Machine-learning estimates for possibly hypothetical materials (not calculations)

| compound | symmetry | functional | formation energy [eV/atom] |
|---|---|---|---|
| Mn1 O7 W1 Y2 | P2/c | ML-r²SCANh | -3.09 |
| KC3O4N3 | C2/c | ML-r²SCAN+rVV10 | -0.36 |